Machine-learned estimates follow: all values approximate what the named method would give, and none is a calculation or measurement. Some random noise has been added.

The ML-predicted r2SCAN value of the segregation energy (negative when the best interface site is more stable than a site inside the semiconductor) for nitrogen at a site normally held by Si placed at the ScGa$_3$-on-Si(110) interface (remark: an idealized interface) is -2.5 eV.
The short answer is that the ML-predicted r2SCAN energy of segregation (dopant at the optimal interface site minus dopant in the semiconductor) for an interface between Lu and Si(100) containing the gold interstitial (remark: an idealized interface) is about -3.3 eV.
The ML-predicted HSE06 functional places the E<sub>bind</sub> for neutral pair from neutral constituents (> 0 is attractive) for Sb on Al's site next to interstitial N in wurtzite AlN (P63mc) at 3.7 eV.
Evaluating the complex binding energy (neutral pair from neutral constituents, positive means attraction) for Fe on Ga's site next to interstitial Na in zinc-blende GaP (F-43m) with ML-predicted HSE06 gives 0.9 eV.
With the ML-predicted r²SCAN+rVV10 functional, the film-substrate work of separation (including relaxation, with the impurity remaining on the surface where it is more stable) for In(101) deposited over 7.7 atoms/nm² of nitrogen on Al$_2$O$_3$(0001) (corundum type) (remark: this method failed a lab check: a work of adhesion's change between two substrates) works out to 1.9 J/m^2.
Applied to In(101) on TaN(10$\bar{1}$0) (tungsten carbide type) with 7.1 atoms of oxygen per square nanometre trapped beneath the film (remark: this method has passed no lab check, and failed one on pairs that react), ML-predicted r²SCAN+rVV10 gives the work of separation after relaxation as 1.9 J/m^2.
For Sn(100) in contact with TiSi$_2$(001) (C54 type) across an interface containing 1.0e15 atoms/cm² of nitrogen (remark: not checked against measurements), the ML-predicted r2SCAN interfacial work of separation (both surfaces relaxed, impurity retained by the one that binds it more strongly) is 0.25 J/m^2.
For a complex of an interstitial B atom and an interstitial Zn atom (B_i–Zn_i) in hexagonal La2O3, the binding energy (positive means attraction) for neutral defects at the ML-predicted HSE06 level of theory is about 1.9 eV.
In ML-predicted r2SCAN, the interfacial segregation energy associated with the Hf/Ge(100) interface with one vanadium atom in an interstitial position (remark: an idealized interface) is -3.2 eV.
Evaluating the sequential binding energy (energy with which the preformed neutral cluster holds one further neutral interstitial) for the Ni_i defect bound to the BeV cluster in Si with ML-predicted HSE06 gives 2.95 eV.
Density functional theory with ML-predicted HSE06 puts the binding energy (positive if they attract) (between neutral defects) for a Cu_Si-Va_Si pair in zinc blende SiGe (alloy in an ordered configuration) at 1.2 eV.
